Approximate values from a learned model for known or invented materials

1. Ga₂O₃(100) (C2/m) with a SrIn₂O₄(001) (Pnma) overlayer: ML-r²SCAN+rVV10 (remark: this method failed a lab check) work of separation 1.18 J/m²
2. RbK2YV2O8 [P-3m1]: ML-r²SCAN+rVV10 shear modulus 30.0 GPa